Estimates for ideal, clean interfaces

estimated r2SCAN+rVV10 gives Ra(110) [Im$\bar{3}$m]/MoP$_{2}$(010) [Cmc2$_{1}$] a work of interfacial separation of 1.83 J/m². estimated r2SCAN+rVV10 predicts that NbIr$_{3}$(111) [Pm$\bar{3}$m]/MnIr(112) [P4/mmm] has a work of interfacial separation of 4.52 J/m². estimated r2SCAN+rVV10 gives Pd$_{4}$Se(100) [P$\bar{4}$2$_{1}$c]/CuAl(001) [C2/m] a work of interfacial separation of 4.2 J/m². estimated r2SCAN+rVV10 predicts that Ir$_{3}$Si(101) [I4/mcm]/InNbO$_{4}$(010) [P2/c] (remark: this method failed a lab check: work of separation) has a work of interfacial separation of 1.72 J/m². estimated r2SCAN+rVV10 gives P63/mmc Ti2GaC(0001) on Fm-3m Ag(100) a work of interfacial separation of 3.31 J/m². estimated r2SCAN+rVV10 gives P63/mmc Ti2InN(0001) on Pnma BaSi2O5(100) (remark: this method failed a lab check: work of separation) a work of interfacial separation of 0.38 J/m². estimated r2SCAN+rVV10 gives TiSb$_{2}$(110) [I4/mcm]/BaGeO$_{3}$(001) [P2$_{1}$2$_{1}$2$_{1}$] (remark: this method failed a lab check: work of separation) a work of interfacial separation of 0.58 J/m². estimated r2SCAN+rVV10 predicts that CuCrO$_{2}$(1$\bar{1}$02) [R$\bar{3}$m]/AlAs(110) [F$\bar{4}$3m] has a work of interfacial separation of 0.91 J/m². estimated r2SCAN+rVV10 gives P63/mmc NiSb(10-10) on Fm-3m Rh2P(111) a work of interfacial separation of 1.75 J/m². estimated r2SCAN+rVV10 predicts that Au(100) [Fm$\bar{3}$m]/TiS$_{2}$(0001) [P$\bar{3}$m1] (remark: this method failed a lab check: work of separation) has a work of interfacial separation of 1.11 J/m². estimated r2SCAN+rVV10 gives R-3c Ti2O3(11-20) on P4/mmm MnPt(101) a work of interfacial separation of 2.31 J/m². estimated r2SCAN+rVV10 predicts that HoS(100) [Fm$\bar{3}$m]/HfGe$_{2}$(001) [Cmcm] has a work of interfacial separation of 1.46 J/m². estimated r2SCAN+rVV10 predicts that Os(0001) on BaO-ended BaZrO3(001) (cubic perovskite structure) (remark: this method failed a lab check: a work of adhesion's change between two substrates) has a work of separation (WoS) of 0.73 J/m². estimated r2SCAN+rVV10 gives Nb$_{3}$Sn(100) [Pm$\bar{3}$n]/YScO$_{3}$(100) [Pnma] (remark: this method failed a lab check: work of separation) a work of interfacial separation of 1.82 J/m². estimated r2SCAN+rVV10 gives Sb(0001) deposited on SrVO$_{3}$(110) (remark: this method has passed no lab check, and failed one on pairs that react) a work of separation (WoS) of 0.37 J/m². estimated r2SCAN+rVV10 predicts that TaSi$_{2}$(0001) [P6$_{4}$22]/YGa$_{2}$(0001) [P6/mmm] has a work of interfacial separation of 2.95 J/m². estimated r2SCAN+rVV10 gives HoHg(110) [Pm$\bar{3}$m]/MgH$_{2}$(110) [P4$_{2}$/mnm] (remark: this method failed a lab check: work of separation) a work of interfacial separation of 1.32 J/m². estimated r2SCAN+rVV10 gives Ga(010) on MgTiO3(0001) (ilmenite structure) (remark: this method failed a lab check: a work of adhesion's change between two substrates) a work of separation (WoS) of 0.69 J/m². estimated r2SCAN+rVV10 gives CuGaS$_{2}$(101) [I$\bar{4}$2d]/ZrO$_{2}$(210) [Pca2$_{1}$] a work of interfacial separation of 1.03 J/m². estimated r2SCAN+rVV10 gives Ta(110) [Im$\bar{3}$m]/BaHBr(001) [P4/nmm] (remark: this method failed a lab check: work of separation) a work of interfacial separation of 0.62 J/m². estimated r2SCAN+rVV10 predicts that CoGe$_{2}$(110) [Cmce]/Al(110) [Fm$\bar{3}$m] has a work of interfacial separation of 2.91 J/m². estimated r2SCAN+rVV10 predicts that Na$_{2}$S(111) [Fm$\bar{3}$m]/Sr$_{2}$NI(11$\bar{2}$0) [R$\bar{3}$m] has a work of interfacial separation of 0.42 J/m². estimated r2SCAN+rVV10 predicts that BaMoO$_{3}$(110) [Pm$\bar{3}$m]/CuAlS$_{2}$(101) [I$\bar{4}$2d] (remark: this method failed a lab check: work of separation) has a work of interfacial separation of 1.58 J/m². estimated r2SCAN+rVV10 gives BiInO$_{3}$(110) [Pna2$_{1}$]/Cs$_{2}$HgO$_{2}$(110) [I4/mmm] a work of interfacial separation of 0.67 J/m². estimated r2SCAN+rVV10 predicts that Ta$_{2}$Ni(110) [I4/mcm]/Pd$_{2}$B(101) [Pnnm] has a work of interfacial separation of 4.65 J/m². estimated r2SCAN+rVV10 gives YRh$_{2}$(111) [Fd$\bar{3}$m]/ScCl$_{3}$(0001) [R$\bar{3}$] (remark: this method failed a lab check: work of separation) a work of interfacial separation of 0.87 J/m². estimated r2SCAN+rVV10 gives Pd(001) deposited on KCl(001) (remark: this method failed a lab check: a work of adhesion's change between two substrates) a work of separation (WoS) of 0.56 J/m². estimated r2SCAN+rVV10 gives F-43m GaAs(111)B on P-3m1 La2O3(01-11) a work of interfacial separation of 0.98 J/m². estimated r2SCAN+rVV10 gives Pd$_{2}$Si(0001) [P$\bar{6}$2m]/IrSi(101) [Pnma] a work of interfacial separation of 3.14 J/m². estimated r2SCAN+rVV10 predicts that Ti$_{3}$O(0001) [P$\bar{3}$1c]/LuMg(111) [Pm$\bar{3}$m] has a work of interfacial separation of 3.23 J/m². estimated r2SCAN+rVV10 predicts that YSF(10$\bar{1}$0) [P6$_{3}$/mmc]/AuBr(001) [P4$_{2}$/ncm] has a work of interfacial separation of 0.15 J/m². estimated r2SCAN+rVV10 predicts that Pm-3m ZrRh3(110) on Fm-3m K2Se(111) (remark: this method failed a lab check: work of separation) has a work of interfacial separation of 0.99 J/m².